At the ML-r²SCAN+rVV10 level, WMoS8 [Pc] shows an isotropic average of the lattice thermal conductivity tensor at 300 K without isotopic disorder (phonon Boltzmann equation, r2SCAN meta-GGA) of 8.1 W/m-K.
At the ML-r²SCAN+rVV10 level, HgCd2Se3 [I422] (T = 300 K) shows a kL (no isotope scattering) of 0.66 W/m-K.